Output of a DFT surrogate for materials that may not exist

| Formula | Space group | Case | Theory | Remark | Result |
|---|---|---|---|---|---|
| Al1 Sb3 Sr3 | #64 | - | ML-HSE06 | - | estimated energy band gap 1.02 eV |
| ZnTe(111)B [F-43m] grown on Ag2BaSnS4(010) [I222] | - | - | ML-r2SCAN+rVV10 with HSE06 band edges | - | valence band lineup (film measured from the substrate) 0.07 eV |
| junction between In0.5Ga0.5Sb and Al0.9375Ga0.0625Sb, (001) orientation, at the in-plane lattice constant of In0.625Al0.375As | - | - | ML-HSE06 + spin-orbit coupling | this method failed a lab check | valence band lineup (first layer measured from the second layer) 0.59 eV |
| YN(100) [Fm-3m] on SnO2(101) [P4_2/mnm] | - | - | ML-r2SCAN+rVV10 | this method failed a lab check | work of interfacial separation 1.51 J/m^2 |
| Br8 Cd3 Mg1 | #166 | - | ML-r2SCAN+rVV10 | - | effective mass (holes) 2.01 m_0 |
| melt-quenched amorphous 29B2O3-47.7SiO2-23.2ZnO (mol%) | - | - | ML-r2SCAN+rVV10 | a learned potential made the glass | mass density 2.50 g/cm3 |
| Ag1 Ba1 S3 Y1 | #63 | K_{Ba} | an ML model of the study of a defect (r2SCAN, against HSE06's band edges) | further charges may be stable | energy of formation of the defect with the Fermi energy at the gap centre, in the growth limit that favours it -0.45 eV |
| In3 La2 Pt4 Si1 | #115 | - | ML-r2SCAN | - | formation energy from the elements -0.92 eV/atom |
| BePd/Si(111) stack | - | - | ML-r2SCAN with HSE06 band edges | this method failed a lab check | barrier height ΦBn 0.61 eV |
| MgGa6GeP8 | I-42m | - | ML-r2SCAN | without LO-TO splitting | top zone-centre optical mode 409 cm-1 |
| In0.125Ga0.875Sb/InSb on In0.3125Al0.6875Sb(001) | - | - | ML-HSE06 + spin-orbit coupling | this method failed a lab check | valence band lineup (first layer measured from the second layer) -0.10 eV |
| NbB on InGaP2(001) | - | - | ML-r2SCAN with HSE06 band edges | this method failed a lab check | barrier height ΦBn 0.82 eV |
| Rh | Fm-3m | dilute Fe solute | ML-r2SCAN | - | solution energy E_sol (elemental solute reference) -0.39 eV |
| Co2 F11 O1 Sc3 | #1 | - | ML-r2SCAN+U | - | shear elastic modulus 40.1 GPa |
| Ba5In2Bi | I4/mcm | - | ML-r2SCAN | - | estimated energy band gap 0.00 eV |
| In7 Mg1 Sr2 | #115 | (110) surface | ML-r2SCAN | - | work function Φ 3.67 eV |
| FrAuS | Cmcm | carriers: holes | ML-HSE06 with spin-orbit coupling where it matters, averaged at 300 K | - | HSE06 mean hole effective mass mh* 0.78 m_0 |
| MoNi4/CdSe(000-1) stack | - | - | ML-r2SCAN | - | specific interface energy γi 1.05 J/m^2 |
| Al1 Bi3 Cu1 Ge1 | #8 | - | ML-r2SCAN | - | orientation-averaged linear expansion coefficient α(300 K) 12.0 ×10⁻⁶ K⁻¹ |
| Au1 Bi1 Ca1 | #216 | (100) surface | ML-r2SCAN+rVV10 | - | work function Φ 3.71 eV |
| O in Mo at 650 K | - | - | ML-r2SCAN | - | grain boundary segregation free energy -2.67 eV |
| crystalline Rh3Ti in contact with a-HfO2, with 4.5 O/nm² at the interface | - | - | ML-r2SCAN | a learned potential made the glass | work per unit area to separate the interface without relaxation 3.56 J/m^2 |
| Ce1 In4 Pt1 | #63 | (111) surface | ML-r2SCAN | - | work function Φ 3.87 eV |
| MgZn2CdS4 | I-42m | (001) surface, from the bulk band edges | ML-r2SCAN+rVV10 | - | valence band maximum below the vacuum level 6.18 eV |